These calculated values have been blurred a little, so none is exact

With approximate HSE06, we obtain for the Sn_Hf-Sn_Hf pair in monoclinic HfO2 an association energy for Sn_Hf(-2) + Sn_Hf(0) → Sn_Hf–Sn_Hf(-2) of 0.05 eV.